Estimates, from a fitted model

Columns: ML-estimated band gap [electron volts]; ML-estimated coefficient of thermal conductivity [W/(m K)]; ML-estimated θ_D [K]; ML-estimated electronic dielectric constant; ML-estimated ΔH_f [eV/atom]
NaAsS1.8Se0.2 is 2.13 0.96 230 5.4 -0.67
Ge0.6Si0.4Se2 is 2.33 1.76 200 6.3 -0.44
CSe0.0927S0.8343 (P-6m2) is 2.83 4.00 190 4.2 0.40
Fe1 Ge1 H1 O3 is 2.45 2.69 420 3.4 -1.52
Ba3Mo0.85W0.15O5Cl2 is 3.80 1.31 230 3.2 -2.82
Cs2ZnS2 (Ibam) is 4.04 0.86 160 3.7 -1.30
Cs2RbFeCl6 (cesium rubidium iron chloride) is 2.22 0.87 160 3.0 -1.87
Ca3 Ge2 O5 Se2 Ti1 is 1.51 1.47 340 6.3 -2.36
Eu3 Ge2 Li2 Se8 is 1.98 1.21 200 6.1 -1.39
KSmSe2 is 2.95 2.55 230 5.1 -1.99
As3 Cd3 O11 Rb1 is 3.74 2.02 330 3.2 -1.61
Cs2SnI4.76Cl1.24 is 1.56 0.404 100 4.1 -1.20
CsLiMnS2 (cesium lithium manganese sulfide) is 3.05 1.29 240 4.2 -1.39
Nd1.7La0.3SO2 is 4.12 4.59 370 4.9 -3.57
Cu0.13Ag0.87InTe2 (copper silver indium telluride) is 0.96 1.34 160 9 -0.30
Tl2PtCl5.6Br0.4 is 1.93 0.52 130 4.3 -0.89
KSrCl3 (potassium strontium chloride) is 7.45 1.53 220 2.5 -2.63
CsHg0.97Cd0.03AsO3 is 3.06 0.72 170 3.6 -1.32
Ge1 Mg6 O8 is 6.45 9.0 780 3.0 -2.90
CaTe0.1Se0.9 is 3.82 4.94 310 5.1 -2.26
As2 Ba1 Nb2 O11 is 3.37 2.09 380 3.8 -2.39
KAgF2 (potassium silver fluoride) is 4.14 1.56 230 2.4 -2.00
H1 Hg3 P1 Se4 is 1.91 0.386 130 7.8 -0.16
Na1 O8 Te2 Yb1 is 3.56 3.89 380 3.6 -1.93
Ba2VNiO6 (barium vanadium nickel oxide) is 1.66 2.21 390 4.7 -2.61
Ge1 Ni1 Se1 is 0.39 3.54 340 29 -0.39
C4 Cl21 Dy10 Na3 is 2.62 0.94 220 3.7 -2.15
potassium triiodide is 1.71 0.58 97 4.6 -0.84
Cl3 Hf1 I2 Li1 is 3.31 0.68 140 3.8 -1.69
K0.7Rb1.3Hg3Se4 (potassium rubidium mercury selenide) is 1.72 0.335 130 6.1 -0.66
KRbCr2O7 (potassium rubidium chromium oxide) is 2.34 1.35 230 3.1 -1.93
B2 F12 Sr3 is 10.36 2.00 340 2.0 -3.79